Machine-learning estimates, not calculations

- film of trigonal CaI2(0001) on cubic ScN(100): ML-estimated r2SCAN+rVV10 work of separation per unit area 0.3 J m-2
- Pn-3m SiC2N4(100) on P212121 KAs(001): ML-estimated r2SCAN+rVV10 work of separation per unit area 1 J m-2